ML estimates for materials that may not exist.

trigonal LiSnYCl$_{6}$ (P$\bar{3}$1c, no. 163) by ML-DFT-r2SCAN → r2SCAN gap without the coupling 3.72 eV
BaMgSe2 (P21/m) by ML-DFT-r2SCAN → r2SCAN gap without the coupling 2.23 eV